Al7Ag2La2Sc in P21/m was studied in ML-r²SCAN, where its inverse volume compressibility equals 80 GPa.
Within ML-r2SCAN+rVV10 and r2SCAN, BaAtF in P4/nmm is found to have a polaron binding energy E_p (holes) of 106 meV.
Within ML-r²SCAN, diarsenic trisulfide in Pnma is found to have an absolute infrared intensity of the most intense band of 1418 km/mol.
Within ML-r2SCAN+U shifted to the HSE06 gap, Tl2MnF8 in C2/c is found to have a n(0) of 1.75.
Within ML-r2SCAN+rVV10, PbNa4Se3 in I4mm is found to have a Young's modulus of 42.4 GPa.
Si2P2Se6 in P21/c was studied in ML-r2SCAN+D4, where its volume equals 26.4 Å3/atom.
Within ML-r2SCAN+rVV10 and HSE06, YBaBr5 in C2/c is found to have a highest polar longitudinal optical phonon frequency of 218 cm^-1.
Ca3NaAu6Si4 in Imm2 was studied in ML-r²SCAN, where its volume equals 19.7 Å3/atom.
K3Fe2Cl9 in P-3m1 was studied in ML-r2SCAN+U+rVV10 shifted to the HSE06 gap, where its ordinary-ray index of refraction at a wavelength of 589 nm equals 2.02.
V2LuCs3O8 in P-3m1 was studied in ML-r2SCAN shifted to the HSE06 gap, where its refractive index along the c axis at 589 nm equals 1.93.
Within ML-r²SCAN, CuZnV in Pmmn is found to have a ρ × λ (worst axis) of 25.9 ×10⁻¹⁶ Ω m².
CdY2F12 in P-1 was studied in ML-r2SCAN+rVV10, where its estimated minimum direct band gap with spin-orbit coupling equals 2.23 eV.